Estimates, from a fitted model

For each compound: ML-estimated characteristic Debye temperature [K]; ML-estimated total thermal conductivity [W/(cm K)]
SmCo6Ge4, 417, 0.10
Bi2NiAu (P63/mmc), 164, 0.29
AuClOF8 (Pna21), 155, 0.010
Na8Si7, 321, 0.016
B3Pt7, 253, 0.45
Si6Rh23, 358, 0.15
TlRh2Se3.8Te0.2 (Fd-3m), 177, 0.012
Co0.23Fe0.77Te2, 303, 0.020
CeZnGe, 299, 0.028
LaSeIr, 202, 0.036
GeMgTb, 331, 0.12
TaN0.5Au0.5, 284, 0.20
Rb3H3C4N4O5, 231, 0.012
Sr2CuSe0.42W0.58O6, 379, 0.020
Ta3SiC, 388, 0.20
Sn0.69In0.31Te, 188, 0.012
W2Ir, 364, 0.23
CaB3Ir, 483, 0.17
HfS2Pd4 (I4/mmm), 215, 0.056
SmIrAl4P2, 390, 0.14
TmMn2Ge20, 329, 0.09
Ba2MgZn2As2O2, 288, 0.018
Ga2.48Mo5P0.52, 383, 0.10
Se2Tl2Rh3, 209, 0.08